Estimates only: a machine-learned model predicted what each named method would give, and no value below is a calculation or measurement. Some random noise has been added.

In the case of the Pd_i defect with one As atom in place of a host Be atom as its nearest neighbour in BeO, the neutral binding energy (referenced to the two isolated neutral defects, positive if pairing is favoured) from ML-HSE06 is 2.27 eV.
We report the ML-HSE06 complex binding energy (sum of the two neutral formation energies minus that of the neutral pair) for a single Nb interstitial adjacent to Pd at an interstitial site in In2O3 as about 1.69 eV.
This section concerns the Sc-on-Mo substitution in the first coordination shell of an empty Mo lattice site in monolayer MoS2, whose pair binding energy (neutral charge states, negative if unbound) in ML-HSE06 is 0.6 eV.
Property: pair dissociation energy (energy needed to split the neutral pair into isolated neutral defects); system: the nearest-neighbour configuration of C on the O sublattice and substitutional Te on the O site in Ga2O3 (C2/m); ML-HSE06 value: 0.93 eV.
Note that the ML-HSE06 binding energy (energy released when two neutral defects form a neutral pair) for a single Pd interstitial and the F-on-N substitution in adjacent positions in the BN (P63/mmc) lattice is 4.81 eV.
With exchange and correlation described by ML-HSE06, the defect binding energy (pair and separate parts all uncharged, positive means bound) for one Te atom in place of a host F atom and Pt at an interstitial site side by side in CaF2 (Fm-3m) is about 6.4 eV.
Within ML-HSE06, the binding energy (cost of moving the two defects far apart, all species neutral) for the Cl-on-N substitution next to interstitial Zr in bulk hexagonal BN comes to about 2.3 eV.
Note on H substituting for As and the Br-on-As substitution in adjacent positions in the InGaAs2 lattice: association energy (energy released on pairing, with all species neutral) with ML-HSE06 is about 0.95 eV.
According to ML-HSE06, the association energy (energy released on pairing, with all species neutral) for Cl occupying one Te site immediately neighbouring Y occupying one Zn site in zinc-blende ZnTe equals about 0.6 eV.
The value we adopt for the ML-HSE06 neutral complex binding energy of P at a site normally held by N and F substituting for N on neighbouring sites in bulk hexagonal BN is 1.6 eV.
If ML-HSE06 is used for the 1NN complex of Ga occupying one Cu site with the C_i defect in cuprite Cu2O, the resulting neutral-state binding energy is 0.9 eV.
In ML-HSE06, the binding energy (cost of moving the two defects far apart, all species neutral) associated with a vacant lattice site with one Sb atom in place of a host C atom as its nearest neighbour in C (Fd-3m) is about 10.3 eV.
Next is the Sc adatom and a single C atom replacing S on neighbouring sites in monolayer MoS2, where ML-HSE06 puts the defect binding energy (pair and separate parts all uncharged, positive means bound) at 4.02 eV.
